{"formula": "Ca3SiP4", "sg": "Pnma", "xc": "ML-r²SCAN", "electronic permittivity": 9.2}
{"formula": "RbCuZrSe2S", "sg": "Cmcm, orthorhombic", "xc": "ML-r²SCAN", "hole mass [m_e]": 0.51}
{"formula": "HfSc12Mn2In5Si3", "sg": "P3, trigonal", "xc": "ML-r²SCAN", "plasma frequency [eV]": 1.54}
{"formula": "Au (001) coating on BeO (10−10)", "xc": "ML-r2SCAN+rVV10", "remark": "this method failed a lab check", "work of separation [J/m²]": 0.61}
{"formula": "aluminum oxide", "sg": "R-3c, rhombohedral", "case": "Sb substitutional on Al", "xc": "ML-PBE0", "remark": "further charges may be stable", "transition level above valence band (0/-1) [eV]": 7.17}
{"formula": "Sc2SnC MAX phase", "xc": "ML-GGA-PBEsol", "shear modulus [GPa]": 69}
{"formula": "La17Al2Cr9Ni4Au36", "sg": "P4mm, tetragonal", "xc": "ML-r²SCAN", "plasma frequency [eV]": 2.46}
{"formula": "Cd4Se3S", "sg": "Pmn21, orthorhombic", "case": "S vacancy", "xc": "ML-DD-RSH-CAM", "remark": "further charges may be stable", "transition level above valence band (0/-1) [eV]": 2.49}
{"formula": "Ca3Au2O6", "sg": "I4/mmm, tetragonal", "case": "V(Ca) migration, ion charge: 2, path: the easiest", "xc": "ML-HSE06 on a learned potential's paths", "migration barrier [eV]": 0.90}
{"formula": "Pt (100) on top of rhombohedral BaTiO3 (11-20)", "xc": "ML-r2SCAN+rVV10", "remark": "this method failed a lab check", "work of separation [J/m²]": 1.36}
{"formula": "Ni (111) coating on LiGaO2 (010)", "xc": "ML-r2SCAN+rVV10 with HSE06 band edges", "electron barrier [eV]": 1.68}
{"formula": "monolayer MoS2 on Ti(0001)", "xc": "ML-r2SCAN+rVV10 with HSE06 band edges", "remark": "this method failed a lab check", "electron barrier [eV]": 0.88}
{"formula": "germanium diselenide", "sg": "I-42d, tetragonal", "case": "F substitutional on Se", "xc": "ML-DD-RSH-CAM", "remark": "further charges may be stable", "transition level above valence band (+1/0) [eV]": 1.37}
{"formula": "BiGeF7", "sg": "P21", "xc": "ML-r²SCAN", "static permittivity": 11.7}
{"formula": "BaVNiP2", "sg": "I-4m2", "xc": "ML-r²SCAN", "energy of formation [eV per atom]": -1.00}
{"formula": "LaSn3 on 3C-SiC(110)", "xc": "ML-r²SCAN", "interface energy [J/m²]": 1.97}
{"formula": "AgCaAs", "sg": "Pnma", "xc": "ML-r²SCAN", "electronic permittivity by r2SCAN": 13.3}
{"formula": "Au (111) coating on VC (001)", "xc": "ML-r2SCAN+rVV10", "remark": "this method failed a lab check", "work of separation [J/m²]": 1.66}
{"formula": "Tl5ICl4", "sg": "R-3m, rhombohedral", "xc": "ML-r2SCAN+rVV10", "hole mass [m_e]": 0.48}
{"formula": "MnIn6Ag2O9", "sg": "Fm-3m, cubic", "case": "interstitial O", "xc": "ML-r2SCAN with HSE06 band edges", "remark": "further charges may be stable", "transition level above valence band (0/-1) [eV]": 0.89}
{"formula": "Ti8Ge4O3N", "sg": "R-3m, rhombohedral", "xc": "ML-r²SCAN", "plasma frequency [eV]": 3.59}
{"formula": "non-crystalline (Zr0.54Ti0.46)O2", "xc": "ML-r²SCAN", "remark": "a learned potential made the glass", "static dielectric constant": 26.4}
{"formula": "CaCuP2O7", "sg": "P21/c, monoclinic", "xc": "ML-HSE", "electronic permittivity": 2.84}
{"formula": "ZnTe0.5S0.5/GaSb0.1875As0.8125 heterostructure, coherently strained to (001)-oriented GaAs", "xc": "ML-HSE06 + SOC", "remark": "this method failed a lab check", "electron barrier from the first layer into the second [eV]": -0.48}